Learned estimates of DFT results for possibly hypothetical materials (not calculations)

ML-r2SCAN+rVV10 predicts that Sb2PH3S6 (space group P1) has a heat of formation of -0.3 eV/atom. ML-r2SCAN gives Mo3W on amorphous SiO2 (remark: a learned potential made the glass) an ideal work of separation with unrelaxed surfaces of 1.8 J/m². ML-r2SCAN+rVV10 with HSE06 band edges gives substitutional O on the Sb site in InNaSb4 (space group C2/c) (in the growth limit that most favours this defect) (remark: further charges may be stable) a midgap formation energy of 2.0 eV. ML-r2SCAN with HSE06's shift gives amorphous Al73Si27 oxynitride with 65% N (remark: a learned potential made the glass; this method failed a lab check) an estimated Tauc band gap of 4.5 eV.